| Compound | Functional | Remark | Conduction band offset (CBO, barrier for electrons) [eV] |
|---|---|---|---|
| amorphous Al₀.₈In₀.₂O₁.₅/4H-SiC interface | ML-r2SCAN with hybrid band edges | a learned potential made the glass; this method failed a lab check | -0.5 |
| amorphous N₂O₃/GaN interface | ML-r2SCAN with hybrid band edges | a learned potential made the glass; this method failed a lab check | 2.7 |
| amorphous Si₀.₈La₀.₂O₁.₉/InGaSb₂ interface | ML-r2SCAN with hybrid band edges | a learned potential made the glass; this method failed a lab check | 4.1 |
| amorphous Si0.8Y0.2O1.9 on GaN | ML-r2SCAN with hybrid band edges | a learned potential made the glass; this method failed a lab check | 3.6 |
| amorphous Ca₂Ga₂O₅/single-layer WSe₂ interface | ML-r2SCAN with hybrid band edges | a learned potential made the glass; this method failed a lab check | 1.5 |
| amorphous Tm₀.₇Ga₀.₃O₁.₅/Si₃Ge interface | ML-r2SCAN with hybrid band edges | a learned potential made the glass; this method failed a lab check; 4f levels left out | 1.5 |
| amorphous Ca₂Er₂O₅/GaN interface | ML-r2SCAN with hybrid band edges | a learned potential made the glass; this method failed a lab check; 4f levels left out | 1.2 |
| amorphous SiN₀.₁₉O₁.₇₁/InGaAs₂ interface | ML-r2SCAN with hybrid band edges | a learned potential made the glass; this method failed a lab check | 4.5 |
| amorphous B0.6Tm0.4O1.5 on Si | ML-r2SCAN with hybrid band edges | a learned potential made the glass; this method failed a lab check; 4f levels left out | 2.4 |
| amorphous Y0.7P0.3O1.8 on GaSb | ML-r2SCAN with hybrid band edges | a learned potential made the glass; this method failed a lab check | 2.9 |
| amorphous Ga₀.₅Si₀.₅O₁.₀₇N₀.₄₆/single-layer WSe₂ interface | ML-r2SCAN with hybrid band edges | a learned potential made the glass; this method failed a lab check | 0.4 |
| amorphous N₀.₈Y₀.₂O₂.₃/Ge interface | ML-r2SCAN with hybrid band edges | a learned potential made the glass; this method failed a lab check | 2.8 |
| amorphous Y0.8Pb0.2O1.6 on 4H-SiC | ML-r2SCAN with hybrid band edges | a learned potential made the glass; this method failed a lab check | -0.5 |
| amorphous Y₂O₃/3C-SiC interface | ML-r2SCAN with hybrid band edges | a learned potential made the glass; this method failed a lab check | 2.6 |
| amorphous Al₀.₉Si₀.₁N₁.₀₃/GaN interface | ML-r2SCAN with hybrid band edges | a learned potential made the glass; this method failed a lab check | 1.1 |
| amorphous P₀.₅Lu₀.₅O₁.₂₂N₀.₅₂/4H-SiC interface | ML-r2SCAN with hybrid band edges | a learned potential made the glass; this method failed a lab check | 2.0 |